Output of a DFT surrogate (not first-principles results)

ML-r²SCAN+rVV10 run on Mg₂Si(110)/VH₂(111) junction (remark: this method failed a lab check) finished: ideal work of separation = 1.4 J/m²